Bi3Zr/a-HfO2 interface | ML-DFT (r2SCAN) (remark: a learned potential made the glass) | work of separation W_sep without relaxation 0.89 J/m^2
CoTa/a-Al2O3 interface, with 2 O/nm² at the interface | ML-DFT (r2SCAN) (remark: a learned potential made the glass) | work of separation W_sep without relaxation 2.62 J/m^2
crystalline AuTiN2/a-HfO2 interface, with 4.5 O/nm² at the interface | ML-DFT (r2SCAN) (remark: a learned potential made the glass) | work of separation W_sep without relaxation 3.67 J/m^2
crystalline Hf3ScTa4/a-HfO2 interface | ML-DFT (r2SCAN) (remark: a learned potential made the glass) | work of separation W_sep without relaxation 3.82 J/m^2
Ag3Ru on amorphous HfO2 | ML-DFT (r2SCAN) (remark: a learned potential made the glass) | work of separation W_sep without relaxation 0.60 J/m^2
crystalline W3Lu on amorphous ZrO2 | ML-DFT (r2SCAN) (remark: a learned potential made the glass) | work of separation W_sep without relaxation 4.13 J/m^2
NbPt/a-HfO2 interface, with 2 O/nm² at the interface | ML-DFT (r2SCAN) (remark: a learned potential made the glass) | work of separation W_sep without relaxation 3.44 J/m^2
CrBe/a-SiO2 interface | ML-DFT (r2SCAN) (remark: a learned potential made the glass) | work of separation W_sep without relaxation 1.75 J/m^2